Machine-learning estimates, not calculations

HfZrO4 [Pc], complex of Re in place of one Zr atom and Si in place of one Zr atom, an ordered alloy by ML-HSE06 -> stabilization energy of the pair in Re_Zr(+1) + Si_Zr(0) → Re_Zr–Si_Zr(+1) 0.21 eV
β-Ga2O3, Zr substituting for Ga in the first coordination shell of an extra Co atom between lattice sites by estimated HSE06 -> complex binding energy with E_F at mid-gap -0.9 eV
monoclinic ZrO2, complex of B on the Zr site and an In_Zr substitution by estimated HSE06 -> binding energy of the complex formed via B_Zr(+1) + In_Zr(-1) → B_Zr–In_Zr(0) 1.14 eV
α-Al2O3, Cr_i-N_i complex by ML-estimated HSE06 -> binding energy of the pair in charge state -2 0.39 eV
zinc-blende AlAs [F-43m], interstitial F directly beside the Na_Al substitutional defect by estimated HSE06 -> association energy for Na_Al(-1) + F_i(+1) → Na_Al–F_i(0) 1.08 eV
diamond-cubic germanium, Sn at a substitutional site paired with interstitial vanadium by ML-HSE -> E<sub>b</sub> (Sn<sub>Ge</sub><sup>0</sup> + vanadium<sub>i</sub><sup>2+</sup> -> (Sn<sub>Ge</sub>-vanadium<sub>i</sub>)<sup>2+</sup>, positive = bound) 0.09 eV
zinc-blende ZnS, vacant S site beside a Ba_Zn substitution by surrogate HSE06 -> pair binding energy at total charge -1 1.25 eV
quartz-type GeO2, Ca_Ge-Ca_Ge pair by ML-HSE06 -> stabilization energy of the pair in Ca_Ge(-1) + Ca_Ge(-1) → Ca_Ge–Ca_Ge(-2) 1.22 eV